Values estimated by a neural network.

Q: What does ML-r²SCAN+rVV10 give for tetragonal Cr₂Cu₃MoO₁₂ (chromium copper molybdenum oxide) [I4₁/a]?
A: The K0 is 65 GPa.

Q: What does ML-r²SCAN+rVV10 give for rock-salt praseodymium phosphide(111) surface?
A: The surface energy is 1.92 J m-2.

Task: estimate the ML-r²SCAN, from the Fermi surface result for tetragonal Ta₂NbGe₂ (tantalum niobium germanide) [P4/mbm].
Answer: average plasma frequency 4.01 eV

Q: What does ML-r2SCAN give for dicopper antimonide in contact with Ga₂AsSb (001)?
A: The interfacial energy is 0.52 J m-2.